Predictions of a model fitted to DFT (not calculations)

Al0.6875Ga0.3125As0.875P0.125/InAlP (In content 50%) heterojunction, coherently strained to (110)-oriented InP by ML-HSE06 with spin–orbit coupling (remark: this method failed a lab check) => valence band step from In0.5Al0.5P to Al0.6875Ga0.3125As0.875P0.125 0.3 eV